Within ML-r2SCAN meta-GGA, Li2ZnGeSe4 (Pmn21, #31) is found to have an electron polaron mass of 0.4 m_e.

Ba2SrMg3Zn3As6 (P-4n2, #118) was studied in ML-r2SCAN+rVV10 and r2SCAN, where its electron polaron mass equals 0.33 m_e.

CaSrMgWO6 (Pca21, #29) was studied in ML-r2SCAN meta-GGA, where its electron polaron mass equals 6 m_e.

InBi(AsO4)2 (I-4m2) was studied in ML-r2SCAN meta-GGA, where its electron polaron mass equals 0.9 m_e.

Within ML-r2SCAN meta-GGA, Sr2Mg3Mn3NF13 (P-1) is found to have an electron polaron mass of 1.5 m_e.

Within ML-r2SCAN meta-GGA, TmBi(BO3)2 (R-3, #148) is found to have an electron polaron mass of 2.2 m_e.

Within ML-r2SCAN+rVV10 and r2SCAN, HgCd3Te4 (I-42m) is found to have an electron polaron mass of 0.07 m_e.

Within ML-r2SCAN meta-GGA, Eu2AsI3 (Cmce) is found to have an electron polaron mass of 1.5 m_e.